Machine-learning estimates, not calculations

Hf3AlN(001) (Cmcm)/CsICl2(12-32) (R-3m) interface
functional: ML-predicted r2SCAN+rVV10
remark: this method failed a lab check: work of separation
work of interfacial separation: 2.69 J/m²

Ta2B(001) (I4/mcm)/NdSF(001) (P4/nmm) interface
functional: ML-predicted r2SCAN+rVV10
remark: this method failed a lab check: work of separation
work of interfacial separation: 2.58 J/m²

Ge2Sb2Te5(0001) (P-3m1)/RbLaSe2(0001) (R-3m) interface
functional: ML-predicted r2SCAN+rVV10
work of interfacial separation: 0.25 J/m²

WSi2(110) (I4/mmm)/LaH2(111) (Fm-3m) interface
functional: ML-predicted r2SCAN+rVV10
work of interfacial separation: 2.43 J/m²

WN(0001) (P-6m2)/ZrTe(10-11) (P-6m2) interface
functional: ML-predicted r2SCAN+rVV10
work of interfacial separation: 4.06 J/m²

MgSiN2(100) (Pna2_1)/SnO2(100) (P4_2/mnm) interface
functional: ML-predicted r2SCAN+rVV10
work of interfacial separation: 2.72 J/m²

ZrO2(110) (Pca2_1)/InF3(10-14) (R-3c) interface
functional: ML-predicted r2SCAN+rVV10
work of interfacial separation: 2.86 J/m²

Mo3Te4(10-11) (R-3)/Ta2Te3(20-1) (C2/m) interface
functional: ML-predicted r2SCAN+rVV10
work of interfacial separation: 0.33 J/m²

YSi2(10-11) (P6/mmm)/CsH(110) (Fm-3m) interface
functional: ML-predicted r2SCAN+rVV10
remark: this method failed a lab check: work of separation
work of interfacial separation: 0.64 J/m²

ZrPtGe(001) (Pnma)/Ta(110) (Im-3m) interface
functional: ML-predicted r2SCAN+rVV10
work of interfacial separation: 4.14 J/m²

Pd2B(101) (Pnnm)/Au(111) (Fm-3m) interface
functional: ML-predicted r2SCAN+rVV10
work of interfacial separation: 2.59 J/m²

Ti6Ge5(010) (Ibam)/Ni2Si(001) (Pnma) interface
functional: ML-predicted r2SCAN+rVV10
work of interfacial separation: 3.32 J/m²